Estimates from a network trained on simulations

| formula | space group | theory | static dielectric constant ε0 |
|---|---|---|---|
| monoclinic La2O11Te4 | C2/c | ML-r²SCAN | 21.1 |
| SrAl2Se4 | P4/nbm | ML-r2SCAN and r2SCAN+rVV10 | 8.6 |
| monoclinic MgMo2O10P2 | C2 | ML-r2SCAN+U and HSE06 | 11.0 |
| orthorhombic Ge2O5Sr | Pnma | ML-r2SCAN+rVV10 | 8.6 |
| monoclinic Cl5KLiPu | C2/c | ML-r2SCAN+U+rVV10 and HSE06 | 6.52 |
| triclinic F3Na2O4TeV | P-1 | ML-r2SCAN+U and HSE06 | 10.4 |
| Na3Sr2UO6 | C2/m | ML-r2SCAN+U and HSE06 | 11.9 |
| monoclinic AgBiMo2O8 | Cc | ML-r2SCANh | 33.0 |
| hexagonal DyAlO3 (dysprosium orthoaluminate) | P63/mmc | ML-r²SCAN | 16.7 |
| monoclinic Ba5S4Se | C2/m | ML-r2SCAN and r2SCAN+rVV10 | 12.8 |
| Al3GaAg8B4O16 | Pna21 | ML-r²SCAN | 9.6 |
| trigonal HfMo2O8 (hafnium molybdate) | P-3m1 | ML-r2SCAN and r2SCAN+rVV10 | 11.0 |
| rhombohedral CaO2V | R-3m | ML-r2SCAN+U and HSE06 | 9.8 |
| trigonal Ba3Nb2O9Sr | P-3m1 | ML-r2SCAN+D4 | 73 |
| Mn9O10 | P-1 | ML-r2SCAN+U and HSE06 | 16.1 |
| orthorhombic Ba2Bi2Ca | Pnma | ML-r²SCAN | 18.5 |
| triclinic Cr7Nd8O24Y | P-1 | ML-r2SCAN+U, with HSE06's ε∞ | 18.2 |
| tetragonal BaCrO10Si4 | P4/ncc | ML-r2SCAN+U and HSE06 | 6.37 |
| trigonal BiK3S3 | P-31m | ML-r²SCAN | 9.9 |
| cubic Ca3O12Sc2SrTa2 | Pn-3m | ML-r²SCAN | 58.9 |
| orthorhombic LaLuO16Ta2Te4 | Pca21 | ML-r²SCAN | 29.9 |
| TaNb3(PO4)6 | R3 | ML-r²SCAN | 11.2 |
| orthorhombic Bi24O41V2 | P222 | ML-r²SCAN | 50.1 |
| monoclinic AlGe2NdO7 | P21/c | ML-r2SCAN+U, with HSE06's ε∞ | 10.2 |
| monoclinic Ag4CsFr3I8 | C2/c | ML-r2SCAN and r2SCAN+rVV10 | 7.3 |
| tetragonal Sr3Te5W | I-4 | ML-r²SCAN | 16.7 |
| monoclinic CeCsP2S6 | P21/c | ML-HSEsol | 8.8 |
| MgAu2(CN)4 | P-6 | ML-r²SCAN | 4.72 |
| cubic Ag3NbSe4 | P-43m | ML-r2SCAN and r2SCAN+rVV10 | 5.76 |
| monoclinic F5InPd | P21 | ML-r2SCAN+U and HSE06 | 5.78 |
| monoclinic As12Ba2Ga6O42Sr | C2/c | ML-r2SCAN+U and HSE06 | 9.1 |
| trigonal O10Pb2Se3V | P-3m1 | ML-r2SCAN+U and HSE06 | 18.4 |